Machine-learning estimates (not calculations)

At the ML-r²SCAN level, a V(Zr)^{0} center in tetragonal Ni2ZrSi2 (I4/mmm) (Zr-rich limit) shows a formation enthalpy of 4.43 eV. According to ML-r2SCAN+rVV10 with HSE06 band edges, Sb on Mo's site in Mo2SeS3 (P3m1) (remark: further charges may be stable) has an E(0/-1) - E_VBM of 0.43 eV. At the ML-HSE06+D3 level, triclinic In2MgSe4 (P-1) shows an E_f of -0.85 eV per atom. At the ML-r2SCAN+rVV10 level, amorphous Hf29.3Zr2.7Sr2O66 (remark: a learned potential made the glass) shows a density (d) of 8.86 g/cm^3. According to ML-r2SCAN+rVV10, amorphous Zr–Hf–Al–O–N (14.6 at.% Zr, 11.7 at.% Hf, 10.2 at.% Al, 55.3 at.% O and 8.3 at.% N) (remark: a learned potential made the glass) has an E of 150 GPa. At the ML-r²SCAN level, amorphous W64Hf22Ba14 (remark: a learned potential made the glass; the modulus is about 15% above a fully relaxed glass's) shows an E of 77 GPa. At the ML-r2SCAN, quasi-harmonic to first order level, monoclinic PbBa2O4 (C2/c) shows a mean linear thermal expansion coefficient at 300 K from r2SCAN of 12.0 10⁻⁶/K. At the ML-HSE06+SOC level, GaAs0.6875Sb0.3125/Hg0.0625Cd0.9375S on InP(001) (remark: this method failed a lab check) shows a hole barrier from GaAs0.6875Sb0.3125 into Hg0.0625Cd0.9375S of 1.63 eV. According to ML-r2SCAN with hybrid band edges, Hf0.7Al0.3O1.85 on a GaN substrate (remark: a learned potential made the glass; this method failed a lab check) has a conduction-band offset ΔEc (barrier for electrons) of 2.11 eV. At the ML-r2SCAN+rVV10 level, LaY4As5 (Immm) shows an estimated bandgap energy of 0.00 eV. According to ML-r²SCAN, tetragonal Sr3NiGe6Ir2Pt3 (P4/mmm) has an estimated bandgap energy of 0.00 eV. At the ML-r2SCAN+rVV10 level, cubic TiN (100)/ReO3-type UO3 (110) (remark: this method failed a lab check) shows a work of separation of 1.64 J m⁻². According to ML-r²SCAN, a TaB2/6H-SiC (0001) Schottky junction has a γ_int of 1.32 J m⁻². According to ML-r²SCAN, trigonal Al3ZrLi2Na4Te9 (P3m1) has a shear modulus of 13.5 GPa. According to ML-r²SCAN, tetragonal NbO5Sb (P4/n) has an ion-clamped dielectric constant (r²SCAN) of 4.35. According to ML-r2SCAN+rVV10, a V(S)^{0} center in tetragonal U2Cs4Si2Se6S5 (P-4m2) (S-rich limit) has a formation enthalpy of 2.47 eV. According to ML-r2SCAN+U, Sr2CoPO6 (P21/c) has an electron effective mass m* of 11.9 m_e. At the ML-r2SCAN and r2SCAN+rVV10 level, tetragonal Ga4In2Ca6Te10Se5 (P42/mmc) shows a static dielectric constant κ of 15.9. At the ML-r²SCAN level, orthorhombic Ba2TiTeWO10 (P212121) shows a hole effective mass of 9.6 m_e. At the ML-r2SCAN+rVV10 with HSE06 band edges level, Hf(0001) on Ca-ended CaTiO3(010) (orthorhombic perovskite structure) shows an n-type SBH of 0.18 eV. At the ML-r²SCAN level, trigonal VLiTeO6 (P-31c) shows an ion-clamped dielectric constant (r²SCAN) of 4.90. According to ML-r²SCAN, tetragonal ZnRu2Ca2Sb4 (I4mm) has an estimated bandgap energy of 0.00 eV. According to ML-r2SCAN with HSE06 band edges, O on N's site in Mg2NbN3 (C2/c) (remark: further charges may be stable) has an E(0/-1) - E_VBM of 2.39 eV. At the ML-r²SCAN level, a hexagonal Ga4BaO7(20-21) slab (P63/m) shows a specific surface energy of 1.22 J m⁻². At the ML-r2SCAN with HSE06 band edges level, a vanadium-for-Zn substitution in hexagonal BaZnCO3F2 (P63/m) (remark: further charges may be stable) shows an E(0/-1) - E_VBM of 6.37 eV. According to ML-r²SCAN, tetragonal CaCu4O5 (I4/m) has an estimated bandgap energy of 0.66 eV. According to ML-r2SCAN+rVV10, a cubic NiAs(2 2 1) slab (Pm-3m) has a vacuum work function of 4.87 eV. According to ML-r²SCAN, amorphous Si16.2Ti8.6Ca7.9Ge3.2O64 (remark: a learned potential made the glass) has a static dielectric constant of 9.2. At the ML-r2SCAN+rVV10 level, a dilute Y solute in rhombohedral Sb (R-3m) shows a solution energy relative to the elemental solute of -1.10 eV. According to an ML model of the study of adsorption in HSE06 (starting from r2SCAN's structures), the (010) surface of TiSi2 (Cmcm) has an E_ads(N) from HSE06 of -0.69 eV. According to ML-HSE06, the (10-11) surface of Sb2SiTe4 (R-3m) (from the bulk band edges) has a VBM depth below vacuum of 4.49 eV. At the ML-r2SCAN+rVV10 level, amorphous Ti–La–O–N (35.5 at.% Ti, 3.9 at.% La, 27.9 at.% O and 32.7 at.% N) (remark: a learned potential made the glass) shows a formation energy E_f of -2.34 eV per atom.